All results below come from a machine-learned surrogate that estimates what the named method would give; none is a calculation or measurement. Some random noise has been added.

The pairing energy (isolated neutral defects minus neutral pair, positive if bound) for a single Si vacancy directly beside the Se-on-Ge substitution in SiGe, ordered as zinc blende (the real alloy is random), according to estimated HSE06, is about 2.3 eV.
In this work, the incremental interstitial binding energy for the Hf_i defect bound to a cluster of three B substituted next to a vacancy in Si (remark: all defects neutral) at the estimated HSE06 level is 4.79 eV.
With estimated HSE06, the total binding energy (energy released on assembling the neutral cluster from isolated neutral defects) for the vacancy-dopant cluster Be2BiV in Ge is 3.52 eV.
Estimated HSE06 puts the binding energy (neutral pair relative to its separate neutral parts, positive if bound) for the first-neighbour pair formed by one Au atom in place of a host Ge atom and the Ag_i defect in SiGe at 1.29 eV.
For a system consisting of the nearest-neighbour configuration of the Ag_Ge substitutional defect and the Ag-on-Ge substitution in Ge, the estimated HSE06 pair binding strength (energy by which the neutral pair lies below its separate neutral constituents) is about 0.7 eV.
Method: estimated HSE06; property: trapping energy (energy released when the neutral cluster binds one more neutral interstitial); structure: the dopant-decorated vacancy PV in germanium after capturing the Co interstitial; value: 3.7 eV.
